Estimated by a model fitted to DFT

- 4H-SiC, As_C-Br_C pair: ML-estimated HSE06 binding energy of the pair in charge state +4 -1.27 eV
- crystalline InGaZnO4, with Ga and Zn ordered in rows, single Fe atom replacing In with N at an interstitial site as its nearest neighbour: ML-HSE06 defect-pair binding energy for Fe_In(0) + N_i(0) → Fe_In–N_i(0) 0.61 eV
- zinc-blende AlAs, Te atom at an interstitial site in charge state +2: ML-r2SCAN energy barrier for diffusion (excluding formation) 1.39 eV
- ZB InP, nitrogen substitutional on phosphorus complexed with vanadium in an interstitial position: ML-estimated DFT-HSE06 (remark: shallow levels aren't counted) transition level below conduction band (+2/+1) 0.75 eV
- w-AlN, first-neighbour pair formed by the B-on-Al substitution and the O_N substitutional defect: surrogate HSE06 fixed-charge binding energy (q = +1) 0.73 eV
- Y2O3 (Ia-3), vacancy-assisted Hf on Y sites (with V_Y) with charge -2, bixbyite: ML-estimated r2SCAN kinetic barrier to long-range diffusion 3.18 eV
- HfO2 (Pca21), single N interstitial directly beside one La atom in place of a host Hf atom: ML-predicted HSE06 binding energy of the neutral pair 2.33 eV
- HfSiO4 (I41/amd), nearest-neighbour configuration of the Be-on-Hf substitution and Cd at a site normally held by Hf: estimated HSE06 (remark: shallow levels aren't counted) transition level above valence band (0/-1) 0.98 eV
- litharge-type SnO, Mn on Sn's site next to interstitial Li: estimated HSE06 defect-pair binding energy for Mn_Sn(0) + Li_i(+1) → Mn_Sn–Li_i(+1) 0.19 eV
- bromellite (BeO), Na_Be-W_Be pair: estimated HSE06 (remark: shallow levels aren't counted) depth of the -2/-3 level below the CBM 0.96 eV
- monoclinic ZrO2, nearest-neighbour pair of Nb substituting for Zr and substitutional Si on the O site: ML-HSE06 (remark: shallow levels aren't counted) energy of the -1/-2 transition below the conduction band bottom 0.67 eV
- alpha-Al2O3 (R-3c), Fe occupying one Al site directly beside substitutional Cl on the O site: ML-HSE06 binding energy (positive if they attract) (Cl_O(+1) + Fe_Al(0) → Cl_O–Fe_Al(+1)) 0.38 eV
- HfZrO4 (Pc), Ta replacing a Hf atom paired with substitutional Ta on the Hf sublattice, an ordered alloy: estimated HSE06 binding energy (positive if they attract) (Ta_Hf(+1) + Ta_Hf(+1) → Ta_Hf–Ta_Hf(+2)) 0.01 eV
- cubic In2O3, first-neighbour pair formed by interstitial Li and N at a site normally held by O: ML-estimated HSE06 binding energy (positive if they attract) (N_O(+4) + Li_i(+1) → N_O–Li_i(+5)) -1.36 eV
- alpha-quartz SiO2, Se at a site normally held by O as a nearest neighbour of Zn occupying one Si site: surrogate HSE06 binding energy (positive if they attract) (between neutral defects) 4.07 eV
- rhombohedral LaAlO3, single C atom replacing O paired with the Ge_Al substitutional defect at nearest-neighbour distance: ML-estimated HSE06 binding energy (positive if they attract) (C_O(+2) + Ge_Al(+1) → C_O–Ge_Al(+3)) 0.18 eV